Estimated by a model fitted to DFT

estimated r2SCAN+rVV10 run on Fm-3m Rh(110) on top of Pm-3n Nb3Sn(100) finished: work of separation = 5.6 J/m²
estimated r2SCAN+rVV10 run on Pnma NiSi(011) on top of P63/mmc Pt2Si3(0001) finished: work of separation = 2.6 J/m²